Estimated by a model fitted to DFT

Crystal, Symmetry, Case, Functional, Remark, Result
monoclinic HfO2, P21/c, Li at an interstitial site directly beside Se at a site normally held by O, surrogate HSE06, -, neutral complex dissociation energy 0.29 eV
wurtzite GaN, -, interstitial Si [0], surrogate r2SCAN, -, long-range migration barrier 1.24 eV
monoclinic ZrO2, -, N atom occupying an O site next to a Cl_i interstitial, ML-estimated HSE06, shallow levels aren't counted, ε(+5/+4) above the valence band maximum 0.99 eV
α-quartz SiO2, -, S_O substitution beside F replacing an O atom, ML-HSE06, shallow levels aren't counted, transition level above valence band (+2/+1) 0.49 eV
4H-SiC, -, nearest-neighbour configuration of Sn on the Si sublattice and Te at a site normally held by C, surrogate HSE06, -, binding energy for all-neutral constituents -0.12 eV
rutile SnO2, -, Ni on Sn's site next to Ni on Sn's site, ML-HSE06, -, "energy lowering upon pairing, Ni_Sn(-2) + Ni_Sn(-2) → Ni_Sn–Ni_Sn(-4) -1.23 eV"
diamond cubic Si, Fd-3m, vacant Si site beside a Na_Si substitution, ML-predicted HSE06, -, binding energy for Na_Si(-1) + v_Si(0) → Na_Si–v_Si(-1) 3.24 eV
α-Al2O3, -, nearest-neighbour configuration of Ag on the Al sublattice and C occupying one O site, surrogate HSE06, -, binding energy associated with Ag_Al(0) + C_O(+4) → Ag_Al–C_O(+4) 4.53 eV
hexagonal La2O3, -, one Zn atom in place of a host La atom adjacent to the C interstitial, surrogate HSE06, -, binding energy of the neutral pair 3.43 eV
GeO2, P42/mnm, "Sb migration by the interstitial mechanism, rutile, charge +5", ML-estimated r2SCAN, -, kinetic barrier to long-range diffusion 2.05 eV
zinc-blende GaSb, -, substitutional Ag on the Ga site immediately neighbouring the Sc_Ga substitutional defect, ML-predicted HSE06, -, "complex binding energy, Ag_Ga(-1) + Sc_Ga(0) → Ag_Ga–Sc_Ga(-1) 0.04 eV"
germanium, -, Ag_Ge-O_i complex, ML-estimated HSE06, shallow levels aren't counted, position of the 0/-1 level above the VBM 0.2 eV